Estimates, from a fitted model

entry: Cu1.61Ag0.39CdSnO4 | ML-estimated H_V | 1.11 GPa
Example 2.3. Sm3IrO7 has an ML-estimated band gap of 0.71 eV.
Per our discussion, Mg8Sn3Si has an ML-estimated thermal conductivity of 0.039 W/(cm K).
Table 1. Selected properties of LaCsO2. ML-estimated bulk modulus K: 60 gigapascals